Values estimated by a neural network.

formula, symmetry, theory, frequency of the strongest IR mode [1/cm]
CsTcH2F8, P-1, ML-r2SCAN, 2774